Values estimated by a neural network for known or invented materials (not simulated directly):

[ML-r2SCAN] Co3 Cu4 Sn4 (Immm), (0 1 1) surface plane: surface energy γ = 1.03 J/m2
[ML-r2SCAN] ZrSi2-type titanium digermanide, (0 4 1) surface plane: surface energy γ = 1.16 J/m2
[ML-r2SCAN+rVV10] Pt3 Sc1 (P63/mmc), (10-12) surface plane: surface energy γ = 2.39 J/m2
[ML-r2SCAN] Ge1 Mg1 Y1 (P-62m), (20-21) surface plane: surface energy γ = 1.13 J/m2